Properties predicted by machine learning for materials that may not exist (not simulated directly)

[ML-r2SCAN+U] RbAl₄Ga₃As₄F₂₄ (Imma, #74): estimated band gap = 2.66 eV